| formula | space group | functional | long-wavelength index of refraction |
|---|---|---|---|
| Cl11 Re2 S2 Se1 | C2/c, #15 | ML-r²SCAN+rVV10 shifted to the HSE06 gap | 2.2 |
| La5 Mo1 O16 Re3 | P-1, #2 | ML-r²SCAN+U shifted to the HSE06 gap | 2.4 |
| RaSr3Br8 | I4/mmm | ML-r²SCAN+rVV10 shifted to the HSE06 gap | 1.8 |
| Ca1 K2 O8 Se2 | C2/c, #15 | ML-r²SCAN shifted to the HSE06 gap | 1.6 |
| FrTl3Br4 | Cmmm | ML-r²SCAN+rVV10 shifted to the HSE06 gap | 2.0 |
| C2H2ClN3Zn | P-4m2 | ML-r²SCAN+rVV10 shifted to the HSE06 gap | 1.7 |
| YF3 | P63cm | ML-r²SCAN shifted to the HSE06 gap | 1.55 |
| Ge1 Li1 O2 Rb1 | C2/m, #12 | ML-r²SCAN+rVV10 shifted to the HSE06 gap | 1.8 |
| Cr2 O9 S2 | R-3, #148 | ML-r²SCAN shifted to the HSE06 gap | 1.8 |
| Ag1 Ca1 F6 Fe1 | P2_12_12_1, #19 | ML-r²SCAN+U shifted to the HSE06 gap | 1.56 |
| Mo2 Na4 Ni2 O13 Sr1 | P1, #1 | ML-r²SCAN+U shifted to the HSE06 gap | 2.3 |
| Ge1 O4 Y2 | Fd-3m, #227 | ML-r²SCAN+U shifted to the HSE06 gap | 2.1 |